Output of a DFT surrogate for real and hypothetical materials (not first-principles results).

When hexagonal Ti2Ir3Si (No. 194) is calculated with ML-DFT-r2SCAN, the plasma frequency is 3.21 eV.

When orthorhombic SrSn (No. 47) is calculated with ML-DFT-r2SCAN, the plasma frequency is 2.51 eV.

When hexagonal Co6CuP4 (No. 187) is calculated with ML-DFT-r2SCAN, the plasma frequency is 2.13 eV.

We ran ML-DFT-r2SCAN on PdLa3 (P2/m) and found that its plasma frequency is 2.28 eV.

When V3Cu4Si2 (P-62m) is calculated with ML-DFT-r2SCAN, the plasma frequency is 1.71 eV.

We ran ML-DFT-r2SCAN on monoclinic Ca5La5In4Sn10 (No. 10) and found that its plasma frequency is 2.21 eV.

When tetragonal SrLa3Hf4Ta6Pd2 (No. 123) is calculated with ML-DFT-r2SCAN, the plasma frequency is 3.39 eV.

When tetragonal La5Ge3F (No. 140) is calculated with ML-DFT-r2SCAN, the plasma frequency is 1.61 eV.

When orthorhombic Y3Mg5 (No. 43) is calculated with ML-DFT-r2SCAN, the plasma frequency is 2.59 eV.

When hexagonal Mg4AlB10 (No. 191) is calculated with ML-DFT-r2SCAN, the plasma frequency is 5.73 eV.

We ran ML-DFT-r2SCAN on hexagonal RhAuAl (No. 189) and found that its plasma frequency is 4.24 eV.

We ran ML-r2SCAN, from the Fermi surface on tetragonal Ba3Zn6Ga5Ag19 (No. 139) and found that its mean plasma frequency is 4.17 eV.

We ran ML-r2SCAN+rVV10 on rhombohedral Co2BiCu (No. 160) and found that its plasma frequency is 4.99 eV.

When orthorhombic ordered Ba0.5Ca0.5Sn (No. 31) is calculated with ML-DFT-r2SCAN, the plasma frequency is 1.59 eV.

We ran ML-DFT-r2SCAN on Br3SiAg3Sn2 (P-62m) and found that its plasma frequency is 2.20 eV.

We ran ML-DFT-r2SCAN on monoclinic Y5Al2Cu9Pt3Rh9 (No. 8) and found that its plasma frequency is 2.89 eV.